Crystal; Symmetry; Case; Method; Remark; Result
crystalline TaAl on a-HfO₂, with 4.5 O/nm² at the interface; -; -; ML-r²SCAN; a learned potential made the glass; unrelaxed work of separation 3.00 J/m^2
Y₃Cu₃Sb₄ (yttrium copper antimonide); I-43d; hydrogen interstitial (Hᵢ); ML-DD-RSH-CAM; further charges may be stable; (+/0) thermodynamic transition level above the valence band edge 0.50 eV
BiAl₃Te₆ (bismuth aluminum telluride); P2₁/c; calculated at 300 K; ML-r2SCAN+rVV10; -; isotopically pure lattice thermal conductivity 0.77 W/m·K
intermetallic LiNi₂Al₄; R-3m; -; ML-r2SCAN+rVV10; -; G 68 GPa
intermetallic Al₅Zn₃Ga₃Cu₂; P4/mmm; -; ML-r²SCAN; without LO-TO splitting; ω_max(Γ) 308 cm-1
In0.375Al0.625As/In0.125Al0.375Ga0.5As on InP(001); -; -; ML-HSE06 + SOC; this method failed a lab check; valence band offset Ev(first layer) − Ev(second layer) -0.23 eV
Ni₂ZrSnO₆ (nickel zirconium tin oxide); R3; -; ML-r2SCAN+U; without LO-TO splitting; ω_max(Γ) 703 cm-1
Cu₃Au(111)/LaInO₃(001) stack; -; -; ML-r2SCAN+rVV10 with HSE06 band edges; -; ΦBn 1.77 eV
NaSmU₂O₈ (sodium samarium uranium oxide); R3c; -; ML-DD-r2SCANH; 4f levels left out; estimated energy band gap 4.03 eV
intermetallic Sc₆Ru₅; Immm; -; ML-r2SCAN, quasi-harmonic to first order; -; direction-averaged linear expansion coefficient αL(300 K) computed with the r2SCAN functional 8.6 10⁻⁶/K
TaPa₃La₂Rb₆O₂₄; Pmn2₁; -; ML-r2SCAN+U; -; electron band mass 17.8 mₑ
BiAgSBr₂ (201); Cmcm; -; ML-r2SCAN+rVV10; -; γ_surf 0.37 J/m^2
PuGeSe₃ (0001); R-3; -; ML-r2SCAN+rVV10; -; ionization energy 5.85 eV
GdBO₃; Cmcm; neutral vacancy on the gadolinium sublattice (VGd), Gd-rich conditions; ML-r²SCAN; -; defect formation energy 14.37 eV
Ba₃NiV₂O₉ (barium nickel vanadium oxide); C2/m; -; ML-PBEsol; -; K0 109 GPa
AuCu on diamond(110); -; -; ML-r2SCAN with HSE06 band edges; this method failed a lab check; ΦBn 3.93 eV